## HfGeTe4 [Cmc21], Te vacancy, in the growth that favours it most
ML-r2SCAN+rVV10 with HSE06 band edges results
remark: further charges may be stable
defect formation enthalpy with the Fermi energy at midgap: 1.39 eV

## Cs₂Ni₃S₄ [P6₃/mmc], Hᵢ, growth conditions most conducive to defect formation
ML-r2SCAN+rVV10 with HSE06 band edges results
remark: further charges may be stable
defect formation enthalpy with the Fermi energy at midgap: 1.56 eV

## CaHfO₃ [I4/mcm], Ba_Ca, growth conditions most conducive to defect formation
ML-r2SCAN with HSE06 band edges results
remark: further charges may be stable
defect formation enthalpy with the Fermi energy at midgap: 0.68 eV

## Cu2Al2Te3Se [C2], Er on Cu's site, in the growth that favours it most
ML-r2SCAN+rVV10 with HSE06 band edges results
remark: further charges may be stable
defect formation enthalpy with the Fermi energy at midgap: 3.43 eV

## K₂AsP₂ [Fddd], Kᵢ, growth conditions most conducive to defect formation
ML-r2SCAN with HSE06 band edges results
remark: further charges may be stable
defect formation enthalpy with the Fermi energy at midgap: 1.27 eV

## CsTaSe3 [Cmc21], Cs vacancy, in the growth that favours it most
ML-r2SCAN+rVV10 with HSE06 band edges results
remark: further charges may be stable
defect formation enthalpy with the Fermi energy at midgap: 0.72 eV

## In4GeS4 [Pa-3], interstitial Li
an ML model of the study of a defect (r2SCAN, against HSE06's band edges) results
remark: further charges may be stable
ΔHf of the defect at EF = E_VBM + Eg/2 in its most favorable growth limit: -0.39 eV

## K₂NiVS₄ [Fddd], Pd_K
an ML model of the study of a defect (r2SCAN, against HSE06's band edges) results
remark: further charges may be stable
ΔHf of the defect at EF = E_VBM + Eg/2 in its most favorable growth limit: 1.39 eV

## KCdGeP₂ [P-1], Va_Ge, growth conditions most conducive to defect formation
ML-r2SCAN+rVV10 with HSE06 band edges results
remark: further charges may be stable
defect formation enthalpy with the Fermi energy at midgap: 1.30 eV

## BeS [P6₃mc], Va_S, growth conditions most conducive to defect formation
ML-r2SCAN+rVV10 with HSE06 band edges results
remark: further charges may be stable
defect formation enthalpy with the Fermi energy at midgap: 2.80 eV

## Hf₃SiO₈ [I-42m], Oᵢ, growth conditions most conducive to defect formation
ML-r2SCAN with HSE06 band edges results
remark: further charges may be stable
defect formation enthalpy with the Fermi energy at midgap: 2.08 eV

## AuAlSeS [R3m], Alᵢ, growth conditions most conducive to defect formation
ML-r2SCAN with HSE06 band edges results
remark: further charges may be stable
defect formation enthalpy with the Fermi energy at midgap: 4.59 eV

## InAs [P6₃mc], Liᵢ
an ML model of the study of a defect (r2SCAN+rVV10, against HSE06's band edges) results
remark: further charges may be stable
ΔHf of the defect at EF = E_VBM + Eg/2 in its most favorable growth limit: -0.16 eV

## AgCuZnSiTe₄ [I-4], Va_Zn, growth conditions most conducive to defect formation
ML-r2SCAN+rVV10 with HSE06 band edges results
remark: further charges may be stable
defect formation enthalpy with the Fermi energy at midgap: 0.22 eV

## Gd₂AlO₃N [I4mm], Cu_Gd, growth conditions most conducive to defect formation
ML-r2SCAN with HSE06 band edges results
remark: further charges may be stable
defect formation enthalpy with the Fermi energy at midgap: 2.82 eV

## Ba2LaBiO6 [C2/m], Al on Bi's site, in the growth that favours it most
ML-r2SCAN with HSE06 band edges results
remark: further charges may be stable
defect formation enthalpy with the Fermi energy at midgap: 2.20 eV

## Mg3Al14O24 [Cm], F on O's site, in the growth that favours it most
ML-r2SCAN with HSE06 band edges results
remark: further charges may be stable
defect formation enthalpy with the Fermi energy at midgap: -0.62 eV

## BiSb₇Te₁₂ [C2/m], Ru_Sb
an ML model of the study of a defect (r2SCAN+rVV10, against HSE06's band edges) results
remark: further charges may be stable
ΔHf of the defect at EF = E_VBM + Eg/2 in its most favorable growth limit: 1.29 eV

## Ge [Fd-3m], Hᵢ
an ML model of the study of a defect (r2SCAN, against HSE06's band edges) results
remark: further charges may be stable
ΔHf of the defect at EF = E_VBM + Eg/2 in its most favorable growth limit: 2.07 eV

## Sm₂O₂(SO₄) [C2/c], Ca_Sm, growth conditions most conducive to defect formation
ML-r2SCAN with HSE06 band edges results
remark: further charges may be stable
defect formation enthalpy with the Fermi energy at midgap: -0.69 eV

## zincblende MgTe, I_Te, growth conditions most conducive to defect formation
ML-r2SCAN+rVV10 with HSE06 band edges results
remark: further charges may be stable
defect formation enthalpy with the Fermi energy at midgap: 0.05 eV

## TmBi₂O₄Cl [P4/mmm], Zn_Tm, growth conditions most conducive to defect formation
ML-r2SCAN with HSE06 band edges results
remark: further charges may be stable
defect formation enthalpy with the Fermi energy at midgap: 1.65 eV

## Zr₂O₃F₂ [P-1], Oᵢ, growth conditions most conducive to defect formation
ML-r2SCAN+rVV10 with HSE06 band edges results
remark: further charges may be stable
defect formation enthalpy with the Fermi energy at midgap: 1.96 eV

## Ga3AlN4 [Pm], interstitial H
an ML model of the study of a defect (r2SCAN, against HSE06's band edges) results
remark: further charges may be stable
ΔHf of the defect at EF = E_VBM + Eg/2 in its most favorable growth limit: 2.07 eV

## Mg2SO [C2221], Mg vacancy, in the growth that favours it most
ML-r2SCAN+rVV10 with HSE06 band edges results
remark: further charges may be stable
defect formation enthalpy with the Fermi energy at midgap: 2.21 eV

## CuGe₁₂Si₁₆P₃ [P1], Znᵢ
an ML model of the study of a defect (r2SCAN, against HSE06's band edges) results
remark: further charges may be stable
ΔHf of the defect at EF = E_VBM + Eg/2 in its most favorable growth limit: 1.81 eV

## Sc₃Cu₉Au₂S₁₀ [C2], Cuᵢ, growth conditions most conducive to defect formation
ML-r2SCAN+rVV10 with HSE06 band edges results
remark: further charges may be stable
defect formation enthalpy with the Fermi energy at midgap: 0.68 eV

## CaCuSF [P4/nmm], Mg_Cu, growth conditions most conducive to defect formation
ML-r2SCAN with HSE06 band edges results
remark: further charges may be stable
defect formation enthalpy with the Fermi energy at midgap: 2.11 eV

## Al₂SiS [I-42d], N_Si, growth conditions most conducive to defect formation
ML-r2SCAN with HSE06 band edges results
remark: further charges may be stable
defect formation enthalpy with the Fermi energy at midgap: 2.05 eV

## Sr₉Cu₂Zn₄O₁₄ [C2/m], Pr_Sr, growth conditions most conducive to defect formation
ML-r2SCAN with HSE06 band edges results
remark: further charges may be stable
defect formation enthalpy with the Fermi energy at midgap: 0.25 eV

## YZnPO [R-3m], C_P, growth conditions most conducive to defect formation
ML-r2SCAN with HSE06 band edges results
remark: further charges may be stable
defect formation enthalpy with the Fermi energy at midgap: 1.37 eV

## ordered Hf₀.₂₅Ti₀.₇₅O₂ [P-1], N_O, growth conditions most conducive to defect formation
ML-r2SCAN with HSE06 band edges results
remark: further charges may be stable
defect formation enthalpy with the Fermi energy at midgap: 2.24 eV